Estimates for ideal, clean interfaces

{"formula": "I4/mcm Fe2B(101) on P-6m2 MoC(10-10)", "xc": "estimated r²SCAN+rVV10", "work of separation per unit area [J/m2]": 4.57}
{"formula": "tetragonal Nb4O5 (201) deposited on hexagonal C (0001)", "xc": "estimated r²SCAN+rVV10", "work of separation per unit area [J/m2]": 0.34}
{"formula": "tetragonal W2B (211) deposited on monoclinic HfO2 (111)", "xc": "estimated r²SCAN+rVV10", "remark": "this method failed a lab check: work of separation", "work of separation per unit area [J/m2]": 1.85}
{"formula": "rhombohedral PtTe (0001) deposited on wurtz-stannite AgCd2GaS4 (100)", "xc": "estimated r²SCAN+rVV10", "remark": "this method failed a lab check: work of separation", "work of separation per unit area [J/m2]": 0.38}
{"formula": "R32 Ni3Se2(01-12) on R-3m KYS2(10-14)", "xc": "estimated r²SCAN+rVV10", "remark": "this method failed a lab check: work of separation", "work of separation per unit area [J/m2]": 0.42}
{"formula": "C15 YNi2 (111) deposited on cubic PdCu3 (111)", "xc": "estimated r²SCAN+rVV10", "work of separation per unit area [J/m2]": 3.37}
{"formula": "Pb(111) on Zr-ended SrZrO3(010) (orthorhombic perovskite structure)", "xc": "estimated r²SCAN+rVV10", "remark": "this method failed a lab check: a work of adhesion's change between two substrates", "interface separation energy [J/m2]": 0.62}
{"formula": "monoclinic Nb2Se (100) deposited on rhombohedral YOF (0001)", "xc": "estimated r²SCAN+rVV10", "remark": "this method failed a lab check: work of separation", "work of separation per unit area [J/m2]": 0.53}
{"formula": "monoclinic NbSb2 (10-1) deposited on β-Zr2N2S (0001)", "xc": "estimated r²SCAN+rVV10", "remark": "this method failed a lab check: work of separation", "work of separation per unit area [J/m2]": 0.56}
{"formula": "Im-3m Nb(100) on P21/c MoO2(010)", "xc": "estimated r²SCAN+rVV10", "work of separation per unit area [J/m2]": 3.14}
{"formula": "Ir(001) on ScN(001) (rock salt structure)", "xc": "estimated r²SCAN+rVV10", "remark": "this method failed its lab check", "interface separation energy [J/m2]": 2.25}
{"formula": "marcasite-type NiSb2 (101) deposited on TaN (10-10) [P-6m2]", "xc": "estimated r²SCAN+rVV10", "work of separation per unit area [J/m2]": 0.89}
{"formula": "cubic Sc3InN (100) deposited on hexagonal NdGa2 (10-11)", "xc": "estimated r²SCAN+rVV10", "work of separation per unit area [J/m2]": 2.07}
{"formula": "orthorhombic Si2N2O (110) deposited on orthorhombic YAlO3 (100)", "xc": "estimated r²SCAN+rVV10", "work of separation per unit area [J/m2]": 1.92}
{"formula": "TaN (11-20) [P-62m] deposited on orthorhombic Ca2Ga2O5 (010)", "xc": "estimated r²SCAN+rVV10", "remark": "this method failed a lab check: work of separation", "work of separation per unit area [J/m2]": 1.7}
{"formula": "P-421c Pd4Se(100) on C2/m HgCdO2(11-1)", "xc": "estimated r²SCAN+rVV10", "remark": "this method failed a lab check: work of separation", "work of separation per unit area [J/m2]": 1.53}
{"formula": "Cmc21 Si2N2O(010) on P42/mnm ZnSb2O6(100)", "xc": "estimated r²SCAN+rVV10", "work of separation per unit area [J/m2]": 3.33}
{"formula": "Cmcm NbB(001) on I-4 BAsO4(100)", "xc": "estimated r²SCAN+rVV10", "remark": "this method failed a lab check: work of separation", "work of separation per unit area [J/m2]": 2.55}
{"formula": "hexagonal CrSb (10-10) deposited on hexagonal Sr (10-10)", "xc": "estimated r²SCAN+rVV10", "work of separation per unit area [J/m2]": 1.64}
{"formula": "Pbca PdSe2(001) on P4/nmm LaOF(001)", "xc": "estimated r²SCAN+rVV10", "work of separation per unit area [J/m2]": 0.48}
{"formula": "monoclinic NbAs2 (10-1) deposited on hexagonal Mo2GaC (10-12)", "xc": "estimated r²SCAN+rVV10", "work of separation per unit area [J/m2]": 2.04}
{"formula": "fcc Cu (110) deposited on bcc V (111)", "xc": "estimated r²SCAN+rVV10", "work of separation per unit area [J/m2]": 4.37}
{"formula": "cubic Laves phase PrPt2 (110) deposited on zircon-type HfSiO4 (101)", "xc": "estimated r²SCAN+rVV10", "remark": "this method failed a lab check: work of separation", "work of separation per unit area [J/m2]": 2.12}
{"formula": "monoclinic TaSe3 (10-2) deposited on fcc Au (110)", "xc": "estimated r²SCAN+rVV10", "work of separation per unit area [J/m2]": 0.93}